Rough figures, taken from calculations and perturbed at random

approximate HSE06 predicts that Bi on Ge's site next to a vacancy of Ge in diamond-cubic Ge (Fd-3m) has a E_C − ε(-2/-3) of -0.32 eV.

approximate HSE06 gives an Al_Zn substitution next to aluminum in place of one zinc atom in zinc-blende ZnSe a Fermi-level-dependent binding energy at the valence band's top of -0.41 eV.

approximate HSE06 predicts that Ta_i [+4] in zinc-blende ZnS (unpaired electrons: 1) (remark: In r2SCAN a form with the displaced host atom further from the guest, or the host further rearranged, lies up to 0.2 eV below the lowest compact form) has a migration barrier (in all three dimensions) of 0.83 eV.

approximate HSE06 gives Hf on Al's site next to Hf on Al's site in wurtzite AlN a transition level above valence band (-1/-2) of 4.85 eV.

approximate HSE06 predicts that Ca substituting for Al as a nearest neighbour of substitutional Hf on the Al site in α-Al2O3 (R-3c) has a transition level below conduction band (+2/+1) of 7.96 eV.

approximate HSE06 predicts that a complex of Cl on the O site and a H atom at an interstitial site in monoclinic ZrO2 has a stabilization energy of the pair in Cl_O(+1) + H_i(+1) → Cl_O–H_i(+2) of -0.02 eV.

approximate HSE06 predicts that a nearest-neighbor pair of the gallium vacancy and zinc in place of one gallium atom in InGaZnO4 (P2/m) (an ordered alloy) (remark: the host may rearrange around Zn_Ga–v_Ga(+2); Zn_Ga–v_Ga(+2) has rearranged away from the named sites; Zn_Ga–v_Ga(+1) can rearrange into a lower defect; the host may rearrange around Zn_Ga–v_Ga(+1)) has a ε(+2/+1) − E_V of 0.22 eV.

approximate HSE06 predicts that Ge interstitial in the 0 charge state in BAs (F-43m) (zinc-blende) has a migration enthalpy (in all three dimensions) of 1.68 eV.

approximate HSE06 predicts that Zr_int [+1] in ZnTe (F-43m) (zinc-blende, unpaired electrons: 3) (remark: The search reached its limit of time before it had tried every likely hop, so a lower path is likelier than usual; If the spin changes on the way, to 1 unpaired electrons, the barrier in r2SCAN could be as low as 1.38 eV) has an activation energy for migration (in all three dimensions) of 2.12 eV.

approximate HSE06 gives P on Si's site next to Si on N's site in beta-Si3N4 (remark: P_Si–Si_N(-1) can rearrange into a lower defect; P_Si–Si_N can rearrange into a lower defect) a binding energy (positive if they attract) (P_Si(0) + Si_N(-1) → P_Si–Si_N(-1)) of 5 eV.

approximate HSE06 predicts that the tungsten vacancy in 2H-WSe2 has an energy of the -2/-3 transition above the valence band top of 1.85 eV.

approximate HSE06 gives the Sn_Hf-Zr_Hf pair in monoclinic HfO2 (P21/c) a 0/-2 thermodynamic level (from VBM) of 4.41 eV.

approximate r2SCAN gives interstitial Fe, q = +3 in Sc2O3 (Ia-3) (bixbyite, unpaired electrons: 5) a rate-limiting migration barrier (in all three dimensions) of 1.34 eV.

approximate r2SCAN meta-GGA predicts that vacancy-mediated vanadium diffusion on the Ni sublattice in orthorhombic NiSi (remark: The search reached its limit of time before it had tried every likely hop, so a lower path is likelier than usual) has a migration energy along [0 1 0] of 1.86 eV.

approximate HSE06 predicts that a N atom occupying an O site next to Na at a Zn site in zincite (ZnO) (remark: N_O–Na_Zn(+4) may not be converged; the host may rearrange around N_O(+3); a level of Na_Zn may be missing) has a complex binding energy, N_O(+3) + Na_Zn(-1) + 2 h⁺ → N_O–Na_Zn(+4) of 3.2 eV.

approximate r2SCAN gives interstitial Ni atoms [0] in zinc-blende GaP a migration barrier (in all three dimensions) of 1.02 eV.

approximate HSE06 gives an extra O atom between lattice sites paired with an extra O atom between lattice sites at nearest-neighbour distance in 4H-SiC (remark: O_i–O_i(+2) can rearrange into a lower defect) a fixed-charge binding energy (q = +2) of 1.25 eV.

approximate HSE06 predicts that a complex of a vacant F site and a missing F atom in alpha-CaF2 has a transition level above valence band (+2/+1) of 6.57 eV.

approximate HSE06 gives the Hf_Ge-H_i pair in alpha-quartz GeO2 (remark: the host may rearrange around Hf_Ge–H_i(-1)) a +1/-1 level below the conduction band minimum of 1.17 eV.

approximate HSE06 predicts that a Mg_Ga substitution next to Zn on the Ga site in zinc-blende GaAs (F-43m) (remark: Mg_Ga–Zn_Ga(-1) may not be converged) has a binding energy in the neutral charge state of 0.16 eV.

approximate r2SCAN gives interstitial As diffusion in Cu2O (Pn-3m) (cuprite, charge +1) (remark: The lowest form's or the saddle's largest moves, in the smaller cell and then in HSE06, add up to over 0.8 Å, so HSE06's value is less sure) a migration barrier (in all three dimensions) of 0 eV.

approximate HSE06 gives the H interstitial and one H atom in an interstitial position side by side in zinc-blende CdTe a neutral-state association energy of 3.12 eV.

approximate HSE06 gives C on O's site next to Y on Zr's site in HfZrO4 (Pc) (an ordered alloy) a binding energy of the pair in charge state -3 of -0.81 eV.

approximate HSE06 gives a nearest-neighbor pair of a gallium atom at an interstitial site and iron replacing a gallium atom in wurtzite GaN (remark: Fe_Ga–Ga_i(+3) has rearranged away from the named sites) a binding energy (positive if they attract) (Fe_Ga(0) + Ga_i(+3) → Fe_Ga–Ga_i(+3)) of 1.11 eV.

approximate HSE06 predicts that Ge on the C sublattice as a nearest neighbour of S at a site normally held by C in diamond has a stabilization energy of the pair in Ge_C(0) + S_C(0) → Ge_C–S_C(0) of -0.15 eV.

approximate HSE06 predicts that Al on Ga's site next to Zn on Ga's site in beta-Ga2O3 (C2/m) has a binding energy (positive if they attract) (between neutral defects) of 0.14 eV.

approximate HSE06 gives the Ge_Y-H_i complex in bixbyite Y2O3 a neutral binding energy of 2.7 eV.

approximate r2SCAN gives H atom at an interstitial site [+1] in YOF (rhombohedral) a rate-limiting migration barrier (within the (0 0 1) plane) of 0.74 eV.

approximate HSE06 gives the O vacancy beside substitutional N on the O sublattice in α-quartz SiO2 (remark: N_O–v_O(+1) has rearranged away from the named sites; N_O–v_O(0) has rearranged away from the named sites) a ε(+1/0) referenced to the valence band edge of 3.91 eV.

approximate HSE06 predicts that a nearest-neighbor pair of a Se_Si substitution and Ge in place of one Si atom in diamond cubic Si has a neutral-state association energy of 0.21 eV.

approximate HSE06 predicts that C on P's site next to a vacancy of In in zinc-blende InP (remark: C_P–v_In(+1) can rearrange into a lower defect; C_P–v_In can rearrange into a lower defect; v_In(0) can rearrange into a lower defect; the host may rearrange around v_In(0); v_In can rearrange into a lower defect) has a binding energy (positive if they attract) (C_P(-1) + v_In(0) + 2 h⁺ → C_P–v_In(+1)) of 2.49 eV.

approximate HSE06 predicts that Al on Ti's site next to Mg on Ti's site in anatase TiO2 (remark: the host may rearrange around Al_Ti–Mg_Ti(+1); a lower state of Al_Ti–Mg_Ti(+1) may be missing; the host may rearrange around Mg_Ti(+1)) has an energy lowering upon pairing, Al_Ti(0) + Mg_Ti(+1) → Al_Ti–Mg_Ti(+1) of 0.96 eV.